Estimates, from a fitted model

ML-estimated total thermal conductivity [W/mK]:
O5 Sb2 Tl4: 1.3
Gd1 O7 Yb1 Zr2: 2.2
Gd3BiO6: 1.5
Cd4 Eu3 Mo3 S18 Si1: 1.2
Cd1 I1: 0.74
Sb1.4Bi0.6O3: 1.4
V0.15Si2.85N3.71O0.22: 23
Ca2.8Fe0.2Al2Si3O12H0.28: 5.3